Estimates from a network trained on simulations

[ML-r2SCAN+U] Sr₂BiMoO₆ (P3c1, No. 158): hole effective mass mp* = 3.0 m_e
[ML-r2SCAN] Ba₂ZnB₆O₁₂ (R-3, No. 148): hole effective mass mp* = 3.1 m_e
[ML-r2SCAN] Ba2MgZn3F12 (R-3m): hole effective mass mp* = 4 m_e
[ML-r2SCAN, averaged at 300 K, over all directions] BaCaSi (F-43m): average hole effective mass = 1.7 m_e
[ML-r2SCAN+rVV10] C4H14Cl4N2Sn (P21/c): hole effective mass mp* = 5 m_e
[ML-r2SCAN+rVV10] CH₆F₆N₃P (R-3m, No. 166): hole effective mass mp* = 8 m_e
[ML-r2SCAN] Sr₃ZrSn₁₂O₁₆ (Fddd, No. 70): hole effective mass mp* = 1.0 m_e
[ML-r2SCAN] Li₅CuO₃ (P3m1, No. 156): hole effective mass mp* = 3 m_e
[ML-r2SCAN+rVV10] H25C30N9O6 (P-1): hole effective mass mp* = 11 m_e
[ML-r2SCAN+rVV10] K₈Pb₃CdCl₁₆ (C2, No. 5): hole effective mass mp* = 3.1 m_e
[ML-r2SCAN+rVV10] Ge₅H₉SrOS (P2₁/c, No. 14): hole effective mass mp* = 1.6 m_e
[ML-r2SCAN] Ag₆W₁₀O₃₃ (P-1, No. 2): hole effective mass mp* = 5 m_e
[ML-r2SCAN+rVV10] AgHgBr₃ (Pmn2₁, No. 31): hole effective mass mp* = 1.9 m_e
[ML-r2SCAN+rVV10, averaged at 300 K] InBS₃ (P6₁, No. 169): average hole effective mass = 2.7 m_e
[ML-r2SCAN+rVV10] Tl₃Ce₃PaS₈ (R-3m, No. 166): hole effective mass mp* = 38 m_e
[ML-r2SCAN+U] FeV₃O₉ (P-1, No. 2): hole effective mass mp* = 10 m_e
[ML-r2SCAN] Ca₃Al₂P₄ (Cm, No. 8): hole effective mass mp* = 0.5 m_e
[ML-r2SCAN] argyrodite-type Ag₇TaS₆ (Pc, No. 7): hole effective mass mp* = 2.0 m_e
[ML-r2SCAN] Cs2AgSc3F12 (Aem2): hole effective mass mp* = 27 m_e
[ML-r2SCAN+U+rVV10] V₂WBr₁₂ (C2/m, No. 12): hole effective mass mp* = 4 m_e
[ML-r2SCAN+U] Y₃Mo₂ZrO₉ (P-1, No. 2): hole effective mass mp* = 7 m_e
[ML-r2SCAN] NaBa₃TcO₆ (C2/c, No. 15): hole effective mass mp* = 8 m_e
[ML-r2SCAN] nickel(II) sulfate (I-4, No. 82): hole effective mass mp* = 8 m_e
[ML-r2SCAN+U] Ag₂CdCoCl₆ (R-3m, No. 166): hole effective mass mp* = 3.1 m_e
[ML-r2SCAN] Np₄ZnW₃O₁₂ (Im-3m, No. 229): hole effective mass mp* = 6 m_e
[ML-r2SCAN+rVV10] Rb₃Sn₃Rh₂I₄Br₁₁ (P6₃/mmc, No. 194): hole effective mass mp* = 2.7 m_e
[ML-r2SCAN+U] BaMn₂TiSi₂O₁₀ (P2₁/m, No. 11): hole effective mass mp* = 6 m_e
[ML-HSE06 with spin-orbit coupling where it matters, averaged at 300 K, over all directions] K₂P₃ (Fmmm, No. 69): average hole effective mass (HSE06) = 0.7 m_e
[ML-r2SCAN+rVV10] Na₂PuBr₆ (P-31m, No. 162): hole effective mass mp* = 4 m_e
[ML-r2SCAN+rVV10] W₆Se₉SO₂ (P3m1, No. 156): hole effective mass mp* = 1.0 m_e
[ML-r2SCAN] Ga₃SiCN₃ (P3m1, No. 156): hole effective mass mp* = 1.2 m_e
[ML-r2SCAN+rVV10] RaLiB₂₆As₇ (Pnma, No. 62): hole effective mass mp* = 1.2 m_e